| Crystal | Space group | Case | Theory | Remark | Result |
|---|---|---|---|---|---|
| V4SnTe4Se4 | F-43m, no. 216 | - | ML-r²SCAN | without LO-TO splitting | highest-frequency Γ mode without LO–TO splitting 290 cm⁻¹ |
| Sc5Si3 on GaAs(110) | - | - | ML-r²SCAN | - | interfacial energy per unit area (γ_int) -0.5 J m⁻² |
| C10H15N5O4 | P21 | (100) surface | ML-r²SCAN | - | VBM depth below vacuum 5.5 eV |
| amorphous In oxynitride with 63% N | - | - | ML-r2SCAN with HSE06's shift | a learned potential made the glass; this method failed a lab check | estimated E_g (Tauc) 1.4 eV |
| Sc3Ta3RuSe4S4 | Immm | - | ML-r2SCAN+rVV10 | - | B_0 108 GPa |
| rhenium technetium carbide (Re3TcC2) | Pmc2_1, no. 26 | neutral carbon vacancy (VC), C-rich conditions | ML-r²SCAN | - | ΔE_f 2.2 eV |
| lanthanum aluminum silicide (La8AlSi8) | R-3m, no. 166 | - | ML-r2SCAN+D4 | - | B_0 70 GPa |
| Mg2Sb2O7(O2) | C2/c | - | ML-r2SCAN and HSE06 | - | static dielectric constant ε_0 7 |
| TaNbAs2Se2 | I4/mcm, no. 140 | - | ML-r2SCAN+rVV10 | - | free-carrier plasma frequency 3.1 eV |
| silicon germanium sodium boron oxide glass (Si0.53Ge0.32Na0.11B0.04O1.815) | - | - | ML-r2SCAN+rVV10 | a learned potential made the glass | density 2.8 g/cc |
| sodium calcium neodymium fluoride (NaCaNdF6) | P3, no. 143 | - | ML-r²SCAN | - | hole effective mass m_h* 8 m_0 |
| intermetallic Sr3MgCu3 | P2_1/m, no. 11 | - | ML-r²SCAN | - | formation enthalpy 0.0 eV per atom |
| InAs0.125P0.75Sb0.125/GaAsSb (50% Sb) on a (110) InP substrate | - | - | ML-HSE06 with spin–orbit coupling | this method failed a lab check | valence band discontinuity ΔE_v (positive if higher in InAs0.125P0.75Sb0.125) -0.4 eV |
| intermetallic La5PtZn2(100) surface | Pbam, no. 55 | - | ML-RPBE | - | oxygen adsorption energy calculated with the RPBE functional -3.1 eV |
| calcium cobalt nitride (Ca6CoN5) | P6_3/mcm, no. 193 | - | ML-r2SCAN and HSE06 | - | static dielectric constant ε_0 14 |
| Sc4Ge2Te7S | C2/m, no. 12 | - | ML-r2SCAN+rVV10 | - | effective mass of electrons 0.4 m_0 |